Surrogate-model predictions for materials that may not exist (not calculations).

the barium vanadium oxide Ba2V3O9 in No. 4 was studied in ML-PBEsol+U, where its static dielectric constant equals 13.9.
Sr2GeAs2 in No. 14 was studied in ML-r2SCAN and r2SCAN+rVV10, where its static dielectric constant equals 15.4.
the francium sodium chromium chloride Fr2NaCrCl6 in No. 225 was studied in ML-r2SCAN+rVV10 and HSE06, where its static dielectric constant equals 5.69.
BaAg2SiF8 in No. 10 was studied in ML-r2SCAN meta-GGA, where its static dielectric constant equals 8.5.
Within ML-HSE06 hybrid DFT, GeSnB2As4O13 in No. 4 is found to have a static dielectric constant of 5.95.
Within ML-r2SCAN meta-GGA, the cadmium thallium selenide CdTl2Se4 in No. 82 is found to have a static dielectric constant of 14.7.
the strontium holmium selenide SrHo2Se4 in No. 122 was studied in ML-r2SCAN and r2SCAN+rVV10, where its static dielectric constant equals 19.1.
K2Hf(PO4)2 in P-3 was studied in ML-r2SCAN meta-GGA, where its static dielectric constant equals 8.2.